Calculated results with some random noise added

crystal; symmetry; case; method; remark; result
o-HfO2; Pca21; La atom occupying a Hf site next to N at an O site; approximate HSE06; -; location of ε(+1/0) above the valence band edge 1.82 eV
MgO; Fm-3m; B_Mg substitution paired with lithium substituting for magnesium; approximate HSE06; -; 0/-1 ionization level above the VBM 6.24 eV
wurtzite GaN; -; nitrogen vacancy; approximate HSE06; at or just beyond a band edge in HSE06; location of ε(0/-1) above the valence band edge 2.84 eV
2H-WSe2; P63/mmc; single O atom replacing Se with Re substituting for W as its nearest neighbour; approximate HSE06; -; transition level above valence band (0/-1) 1.36 eV
HfSiO4; I41/amd; silicon substituting for hafnium; approximate HSE06; -; +1/0 ionization level above the VBM 0.8 eV
zinc-blende GaAs; -; As on Ga's site next to interstitial H; approximate HSE06; -; location of ε(+1/-1) above the valence band edge 1.27 eV
InGaZnO4; P2/m; N_O-V_In complex, an ordered alloy; approximate HSE06; -; +1/0 thermodynamic level (from VBM) 2.66 eV
α-Al2O3; R-3c; complex of La replacing an Al atom and a H_i interstitial; approximate HSE06; the host may rearrange around La_Al–H_i(+3); +3/+2 level, VBM-referenced 0.27 eV
diamond; -; one S atom in place of a host C atom in the first coordination shell of the B-on-C substitution; approximate HSE06; -; (0/-1) level measured from the valence band maximum 4.63 eV
4H-SiC; -; Al_Si-V_Si pair; approximate HSE06; "Al_Si–v_Si(-1) can rearrange into a lower defect; Al_Si–v_Si can rearrange into a lower defect"; (-1/-2) level measured from the valence band maximum 1.12 eV
beta-Si3N4; P63/m; interstitial O next to interstitial O; approximate HSE06; O_i–O_i can rearrange into a lower defect; 0/-1 level, VBM-referenced 2.32 eV
h-BN; P63/mmc; C on the B sublattice in the first coordination shell of substitutional Si on the B site; approximate HSE06; -; +2/+1 ionization level above the VBM 2.37 eV
rhombohedral LaAlO3; -; nearest-neighbor pair of a nitrogen atom occupying an oxygen site and a Ca_La substitution; approximate HSE06; -; thermodynamic +4/+3 level above the valence band 0.55 eV
alpha-quartz SiO2; P3221; substitutional S on the O site immediately neighbouring the Cu interstitial; approximate HSE06; S_O–Cu_i(+2) is lower with its parts further apart; ε(+2/+1) above the valence band maximum 1.36 eV
baddeleyite (ZrO2); -; complex of Si on the Zr site and interstitial O; approximate HSE06; -; ε(0/-2) referenced to the valence band edge 2.14 eV
HfZrO4; Pc; Al_Hf-Ti_Hf pair, an ordered alloy; approximate HSE06; Al_Hf–Ti_Hf can rearrange into a lower defect; ε(-1/-2) above the valence band maximum 3.57 eV
wurtzite AlN; -; interstitial H atom as a nearest neighbour of the Hf-on-Al substitution; approximate HSE06; at or just beyond a band edge in HSE06; thermodynamic -1/-2 level above the valence band 5.63 eV
hexagonal La2O3; -; substitutional C on the La sublattice; approximate HSE06; "C_La(-5) may not be converged; C_La can rearrange into a lower defect; the host may rearrange around C_La(-5); the host may rearrange around C_La(-4)"; E(-4/-5) − E_VBM 3.98 eV
β-Ga2O3; C2/m; C replacing an O atom next to a Ti_Ga substitution; approximate HSE06; -; energy of the +3/+1 transition above the valence band top 1.73 eV
bixbyite In2O3; -; V_In-H_i pair; approximate HSE06; "the host may rearrange around v_In–H_i(+2); the host may rearrange around v_In–H_i(+1)"; ε(+2/+1) − E_V 0.4 eV
silicon; -; Al on Si's site next to a vacancy of Si; approximate HSE06; -; position of the 0/-1 level above the VBM 0.37 eV
hexagonal GeO2; -; complex of silicon at a germanium site and the germanium vacancy; approximate HSE06; "Si_Ge–v_Ge(0) has rearranged away from the named sites; the host may rearrange around Si_Ge–v_Ge(0); the host may rearrange around Si_Ge–v_Ge(-2); Si_Ge–v_Ge can rearrange into a lower defect"; ε(0/-2) − E_V 3.8 eV
diamond-cubic Ge; Fd-3m; Ge monovacancy next to an interstitial O atom; approximate HSE06; -; ε(0/-1) − E_V 0.35 eV